| Compound | Space group | System | Functional | Remark | Result |
|---|---|---|---|---|---|
| interface of Al0.375Ga0.625As with In0.75Ga0.25P, coherently strained to (001)-oriented GaAs | - | - | ML-HSE06 with spin–orbit coupling | this method failed a lab check | hole barrier from the first layer into the second 0.18 eV |
| a-Al-Si-B-O-N (cation ratio Al:Si:B = 77:12:11, N/(N+O) = 0.17) | - | - | ML-r2SCAN | a learned potential made the glass | static dielectric constant 7.9 |
| amorphous Ge59Al33As8 oxide | - | - | ML-r2SCAN | a learned potential made the glass | static dielectric constant 7.04 |
| Y3PdGe3 | C2/m | - | ML-r2SCAN | - | plasma frequency 2.30 eV |
| KCr3Te3 | P6_3/m, hexagonal | - | ML-HSE06 | - | electronic permittivity 8.3 |
| Cs4Mn3Br10 | I4/mmm | - | ML-r2SCAN+U+rVV10 | - | hole mass 3.9 m_e |
| HgS(100) [Fm-3m] contacted by SrAg5(10-10) | - | - | ML-r2SCAN+rVV10 with HSE06 band edges | this method failed a lab check | electron barrier -0.27 eV |
| Pm-3m SrTiO3(110) on P63/mmc LaSeF(10-10) | - | - | ML-r2SCAN+rVV10 with HSE06 band edges | - | valence offset (film less substrate) -1.75 eV |
| InGa3N4 | P-43m | Mg on Ga's site | ML-HSE06 | further charges may be stable | transition level above valence band (0/-1) 0.13 eV |
| Ba7PbO8 | R3m, rhombohedral | Nb dopant on a Pb site (Nb_Pb), in the growth that favours it most | ML-r2SCAN with HSE06 band edges | further charges may be stable | formation energy with Fermi level in mid gap 1.17 eV |
| La2IO6 | P2_13, cubic | - | ML-r2SCAN | - | shear modulus 39.2 GPa |
| KU2Hf4P7 | P6_3/mmc, hexagonal | - | ML-r2SCAN | - | formation energy -1.26 eV/atom |
| titanium(IV) carbonate (Ti(CO3)2) | R-3, rhombohedral | H in an interstitial position (H_i) | an ML model of the study of a defect (r2SCAN+rVV10, against HSE06's band edges, with one trapped carrier's self-interaction removed) | further charges may be stable | defect's formation energy in mid-gap, under the growth that favours it -0.45 eV |
| Cu3(TeO3)2F2 | C2/m, monoclinic | - | ML-r2SCAN+rVV10 | - | hole mass 5.2 m_e |
| Ag2ZnGeTeS3 | Cm | - | ML-r2SCAN | - | mean lattice thermal conductivity with one isotope of each element at 300 K by the Boltzmann equation in r2SCAN 0.88 W/(m K) |
| TlBiTe3W3Se5 | P2_1/c, monoclinic | - | ML-r2SCAN+rVV10 | - | estimated band gap 0.91 eV |
| FeNi2Pt2 (100) | Cmmm, orthorhombic | - | ML-r2SCAN | - | surface energy 2.22 J/m2 |
| CaV3O7 | Pnma | - | ML-PBEsol+U | without LO-TO splitting | highest zone-center phonon frequency 1045 cm-1 |
| YRh2Al | Fm-3m, cubic | - | ML-r2SCAN | - | estimated band gap 0.00 eV |
| β-Al1.25In0.5Ga0.25O3/β-Al0.25In0.5Ga1.25O3 on β-AlIn0.5Ga0.5O3(001) | - | - | an ML model of a dielectric-dependent hybrid with spin–orbit coupling | this method failed a lab check | hole barrier from the first layer into the second -0.32 eV |
| a-Ga–Ge–S (10 at.% Ga, 24 at.% Ge and 66 at.% S) | - | - | an ML model of a learned potential | - | density 2.69 g/cm³ |
| AcOF(001) [P4/nmm] with a GeSe(100) overlayer | - | - | ML-r2SCAN+rVV10 with HSE06 band edges | - | valence offset (film less substrate) 2.25 eV |
| Ba2WO5 (101) | Pnma, orthorhombic | from the bulk band edges | ML-r2SCAN | - | ionization energy 4.93 eV |
| Sr8LuIr15Sb16 | Cm, monoclinic | - | ML-r2SCAN+rVV10 | - | shear modulus 43.1 GPa |